Approximate values from a learned model for possibly hypothetical materials (not first-principles results):

compound & space group & method & result \\
\hline
Sr2CdB2Pb2F16 & P21/m & ML-r2SCAN meta-GGA & hole effective mass 8.0 mₑ \\
CaGa$_3$InO$_7$ & P-1 & an ML model of a calculation of effective masses (r2SCAN on HSE06's structure, without spin-orbit coupling) & average hole effective mass 5.0 mₑ \\